Estimated by a model fitted to DFT

| Compound | Space group | Case | Method | Remark | (0/−1) CTL below the CBM [eV] |
|---|---|---|---|---|---|
| diamond cubic Si | Fd-3m | Au on Si's site next to Sn on Si's site | estimated HSE06 | shallow levels aren't counted | 0.47 |